crystal  space group  case  theory  remark  result
(001)-oriented Ti$_{4}$Ag surface  I4/mmm, No. 139  -  ML-r2SCAN+rVV10  -  E$_{vac}$ − E$_{F}$ 3.95 eV
crystalline OsAlN$_{2}$/a-HfSiO$_{4}$ stack, with 4.5 interfacial O atoms per nm²  -  -  ML-DFT-r2SCAN  a learned potential made the glass; this method failed a lab check  effective workfunction Φ$_{eff}$ 4.98 eV
Mg7Ga7RuRh11  R-3m  -  ML-DFT-r2SCAN  -  plasma frequency 4.42 eV
Pnnm RuP$_{2}$(001)/Pmn2$_{1}$ AgCd$_{2}$GaS$_{4}$(110) junction  -  -  ML-r2SCAN+rVV10 with HSE06 band edges  -  valence band lineup (RuP$_{2}$ measured from AgCd$_{2}$GaS$_{4}$) 0.98 eV
SiGe (31.25% Ge)/SiGe (12.5% Ge) heterojunction on Si$_{0.875}$Sn$_{0.125}$(001)  -  -  ML-HSE06 + spin-orbit coupling  this method failed a lab check  conduction band lineup (Si$_{0.875}$Ge$_{0.125}$ measured from Si$_{0.6875}$Ge$_{0.3125}$) -0.16 eV
Ga3P8Mo4S24  P1  -  ML-DFT-r2SCAN  -  conduction-band effective mass 11.3 m_e
C2/c Bi$_{2}$Ti$_{4}$O$_{11}$(20$\bar{1}$)/P2$_{1}$/c Ca$_{3}$WO$_{6}$(010) junction  -  -  ML-r2SCAN+rVV10 with HSE06 band edges  -  valence band lineup (Bi$_{2}$Ti$_{4}$O$_{11}$ measured from Ca$_{3}$WO$_{6}$) 0.65 eV
Cr$_{4}$In$_{2}$BN  P$\bar{3}$m1, No. 164  -  ML-DFT-r2SCAN  -  B$_{0}$ 111 GPa
a-Ga$_{19}$As$_{12}$Se$_{69}$  -  -  ML-r2SCAN+D3  a learned potential made the glass  energy of formation (E$_{form}$) -0.24 eV/atom
AlS  R3m  Br on S's site  ML-r2SCAN+rVV10 with HSE06 band edges  further charges may be stable  (0/+) donor level above the valence band 1.84 eV
Na$_{2}$OsF$_{7}$  P3c1, No. 158  Li$_{Os}$, in the growth environment that most promotes this defect  ML-r2SCAN+rVV10 with HSE06 band edges  further charges may be stable  defect formation energy E^f for a mid-gap Fermi level 4.13 eV
(100)-oriented AgBTe$_{2}$ surface  P4$_{1}$2$_{1}$2, No. 92  -  ML-r2SCAN+rVV10  -  ionization potential (IP) 5.01 eV